Machine-learning estimates, not calculations

rock salt-type VC (110) covered by Os (0001) by ML-r2SCAN+rVV10 (remark: this method has passed no lab check, and failed one on pairs that react) -> ideal work of separation 5.44 J/m2
zircon-type YPO<sub>4</sub> (100) covered by Rh (001) by ML-r2SCAN+rVV10 (remark: this method failed a lab check: a work of adhesion's change between two substrates) -> ideal work of separation 1 J/m2
lithium niobate-type LiTaO<sub>3</sub> (10−10) covered by Ce (111) by ML-r2SCAN+rVV10 (remark: this method failed a lab check: a work of adhesion's change between two substrates) -> ideal work of separation 1.86 J/m2
Hf<sub>2</sub>S (10-12) with a Mo<sub>5</sub>Si<sub>3</sub> (110) overlayer by ML-r2SCAN+rVV10 -> ideal work of separation 3.66 J/m2
BeO (0001)B with an AlB<sub>2</sub> (0001) overlayer by ML-r2SCAN+rVV10 (remark: this method failed a lab check: work of separation) -> ideal work of separation 1.32 J/m2
bcc W (110) with a PdGe (101) overlayer by ML-r2SCAN+rVV10 -> ideal work of separation 3.82 J/m2
Pt<sub>5</sub>Se<sub>4</sub> (001) with a NbIr<sub>3</sub> (100) overlayer by ML-r2SCAN+rVV10 -> ideal work of separation 2.96 J/m2
GeSe (100) with a MoSi<sub>2</sub> (001) overlayer by ML-r2SCAN+rVV10 (remark: this method failed a lab check: work of separation) -> ideal work of separation 0.79 J/m2
NaRhO<sub>2</sub> (10-14) with a K<sub>2</sub>HgO<sub>2</sub> (001) overlayer by ML-r2SCAN+rVV10 -> ideal work of separation 0.42 J/m2
Fm-3m Al(111) on P4/mmm PdHg(101) by ML-r2SCAN+rVV10 -> ideal work of separation 2.36 J/m2
BN (110) (zinc blende type) covered by AgMg (110) by ML-r2SCAN+rVV10 (remark: this method failed its lab check) -> ideal work of separation 0.99 J/m2
cubic ZnS (111)B with a MoSi<sub>2</sub> (110) overlayer by ML-r2SCAN+rVV10 (remark: this method failed a lab check: work of separation) -> ideal work of separation 1.14 J/m2
PrMg (110) with a Ti<sub>3</sub>AlN (100) overlayer by ML-r2SCAN+rVV10 -> ideal work of separation 2.04 J/m2
Fm-3m PaN(100) on P4/nmm TaMoN(001) by ML-r2SCAN+rVV10 -> ideal work of separation 2.31 J/m2
Bi<sub>2</sub>Se<sub>3</sub> (0001) with a LuNbO<sub>4</sub> (010) overlayer by ML-r2SCAN+rVV10 -> ideal work of separation 0.26 J/m2
Sc<sub>2</sub>C (0001) with a NbRu (110) overlayer by ML-r2SCAN+rVV10 -> ideal work of separation 3.45 J/m2
trigonal SiO<sub>2</sub> (10-11) with a RbH (110) overlayer by ML-r2SCAN+rVV10 -> ideal work of separation 1.84 J/m2
SrPd<sub>5</sub> (0001) with a Ti<sub>5</sub>Se<sub>4</sub> (100) overlayer by ML-r2SCAN+rVV10 -> ideal work of separation 2.04 J/m2
P42/mnm RuO2(100) on Fm-3m ZrN(100) by ML-r2SCAN+rVV10 -> ideal work of separation 3.04 J/m2
ZrIr<sub>3</sub> (111) with a LuPd (110) overlayer by ML-r2SCAN+rVV10 -> ideal work of separation 3.93 J/m2
TbHg (110) with a TaN (10-11) [P-62m] overlayer by ML-r2SCAN+rVV10 -> ideal work of separation 2.77 J/m2
P-6m2 WC(11-20) on Pbca ZnSb(010) by ML-r2SCAN+rVV10 (remark: this method failed a lab check: work of separation) -> ideal work of separation 2.05 J/m2
AlGaN<sub>2</sub> (100) [wurtzite (11-20)] with an orthorhombic BiVO<sub>4</sub> (010) overlayer by ML-r2SCAN+rVV10 -> ideal work of separation 2.22 J/m2
Ag<sub>3</sub>PO<sub>4</sub> (100) with an AcOBr (001) overlayer by ML-r2SCAN+rVV10 -> ideal work of separation 0.8 J/m2
NiTiO<sub>3</sub> (10-11) with a HfC (100) overlayer by ML-r2SCAN+rVV10 (remark: this method failed a lab check: work of separation) -> ideal work of separation 1.46 J/m2
I4/mmm TiGa3(001) on Pnma PtGe(001) by ML-r2SCAN+rVV10 -> ideal work of separation 2.47 J/m2
TaB (010) with a TaNi<sub>2</sub> (112) overlayer by ML-r2SCAN+rVV10 -> ideal work of separation 6.16 J/m2
VIr<sub>3</sub> (110) with a Pt<sub>3</sub>Ge (211) overlayer by ML-r2SCAN+rVV10 -> ideal work of separation 4.58 J/m2
rock salt-type SrO (110) covered by Pd (111) by ML-r2SCAN+rVV10 (remark: this method failed a lab check: a work of adhesion's change between two substrates) -> ideal work of separation 1.57 J/m2
Rb<sub>2</sub>TeCl<sub>6</sub> (111) with a Lu (0001) overlayer by ML-r2SCAN+rVV10 (remark: this method failed a lab check: work of separation) -> ideal work of separation 2.97 J/m2
ZnGa<sub>2</sub>O<sub>4</sub> (111) with a Zr (0001) overlayer by ML-r2SCAN+rVV10 (remark: this method failed a lab check: work of separation) -> ideal work of separation 3.96 J/m2
Fm-3m VH2(111) on P63mc BeO(0001)B by ML-r2SCAN+rVV10 (remark: this method failed a lab check: work of separation) -> ideal work of separation 0.79 J/m2